These calculated values have been blurred a little, so none is exact.

With the approximate r²SCAN functional, the free energy of segregation to grain boundaries for nitrogen in ruthenium at 400 K works out to -1.0 eV.
We report the approximate r²SCAN free energy of segregation to grain boundaries for nitrogen in aluminum at 700 K as about -0.43 eV.
Within approximate r²SCAN, the free energy of segregation to grain boundaries for P in Au at 450 K comes to about -0.87 eV.
Approximate r²SCAN predicts the free energy of segregation to grain boundaries for thallium in tungsten at 900 K to be -1.72 eV.
Note on antimony in ruthenium at 500 K: free energy of segregation to grain boundaries with approximate r²SCAN is about -0.70 eV.
For technetium in titanium at 850 K, the approximate r²SCAN free energy of segregation to grain boundaries is about -0.94 eV.
The approximate r²SCAN prediction for the free energy of segregation to grain boundaries of gold in aluminum at 750 K is about -0.42 eV.
In the approximate r²SCAN description of Ge in Ti at 850 K, the free energy of segregation to grain boundaries is about -0.5 eV.
We report the approximate r²SCAN free energy of segregation to grain boundaries for chromium in tungsten at 500 K as -0.52 eV.
With the approximate r²SCAN functional, the free energy of segregation to grain boundaries for niobium in titanium at 600 K works out to about -0.49 eV.
[approximate r²SCAN] The free energy of segregation to grain boundaries for rhenium in rhodium at 500 K is about -0.31 eV.
For tungsten in aluminum at 500 K, the free energy of segregation to grain boundaries at the approximate r²SCAN level of theory is -0.55 eV.
The free energy of segregation to grain boundaries that approximate r²SCAN assigns to phosphorus in rhodium at 800 K is about -1.21 eV.
System: scandium in molybdenum at 500 K; functional: approximate r²SCAN; free energy of segregation to grain boundaries: about -0.6 eV.
As for Sb in Ni at 600 K, the free energy of segregation to grain boundaries with approximate r²SCAN comes out at about -0.6 eV.
